Machine-learning estimates, not calculations

At the ML-estimated r2SCAN+rVV10 level, a B2 YbIn(110)/face-centered cubic Rh(111) stack shows a work of separation of 3.52 J m⁻². At the ML-estimated r2SCAN+rVV10 level, a cubic YPt3(111)/tetragonal Sn(100) stack shows a work of separation of 2.37 J m⁻². At the ML-estimated r2SCAN+rVV10 level, a Cu3Au-type VIr3(110)/hexagonal HfB2(0001) stack shows a work of separation of 6.55 J m⁻². According to ML-estimated r2SCAN+rVV10, Ccce AuSn4(001) on Fm-3m Al(110) has a work of separation of 1.22 J m⁻². At the ML-estimated r2SCAN+rVV10 level, Fm-3m Ag(110) on Fm-3m Al(110) shows a work of separation of 2.52 J m⁻². At the ML-estimated r2SCAN+rVV10 level, a cubic LaSn3(100)/B1 KI(110) stack (remark: this method failed a lab check: work of separation) shows a work of separation of 0.37 J m⁻². According to ML-estimated r2SCAN+rVV10, a tetragonal Cu2CdSnS4(001)/cubic GaAs(110) stack has a work of separation of 0.45 J m⁻². At the ML-estimated r2SCAN+rVV10 level, a monoclinic As2Se3(010)/orthorhombic SrZrO3(010) stack shows a work of separation of 0.54 J m⁻².